# Learned estimates of DFT results for known or invented materials (not simulated directly)

ML-r²SCAN+rVV10 run on KRb2GdBr2Cl4 in Fm-3m, No. 225 finished: density = 3.08 g/cm3
ML-DFT (r2SCAN) run on Li4VH13Pd2O14 in P21/c, No. 14 finished: density = 3.04 g/cm3
ML-DFT (r2SCAN) run on Hf10As2Pd3Pt3 in P2/m, No. 10 finished: density = 13.7 g/cm3
ML-r²SCAN+D4 run on Nb2TeO5I6 in C2 finished: density = 4.76 g/cm3
ML-HSE06+D3 run on Ti4Te3 in Pnma finished: density = 6.64 g/cm3
ML-r²SCAN+rVV10 run on Hg3Cd4O6(OH)Cl in P21/c, No. 14 finished: density = 8.10 g/cm3
ML-DFT (r2SCAN) run on La2NbO5 in Cm finished: density = 6.02 g/cm3
ML-DFT (r2SCAN) run on MgNiW in P-62m finished: density = 10.1 g/cm3